Calculated results with some random noise added

According to approximate HSE06, Si on Hf's site next to Si on Hf's site in monoclinic HfO2 (P21/c) has a 0/-2 thermodynamic level below the CBM of 0.8 eV.